Neural-network predictions for known or invented materials (not simulated directly)

Q: What does ML-DFT-r2SCAN give for Zn4Ni5Bi4 (R3m, rhombohedral)?
A: The modulus of elasticity in shear is 29.0 GPa.

Task: estimate the ML-DFT-r2SCAN result for W–C–O–H glass (62 at.% W, 20 at.% C, 6 at.% O and 12 at.% H, density 2.380 g/cm³) (remark: a learned potential made the glass).
Answer: εs 16.6

Q: What does ML-DFT-r2SCAN give for CaSi4O9 (P-6c2)?
A: The electronic contribution to the dielectric constant is 2.67.

Task: estimate the ML-r2SCAN+rVV10 result for ZrS3 monolayer supported on HfN (100).
Answer: work of adhesion W_adh for rigid separation 3.63 J/m^2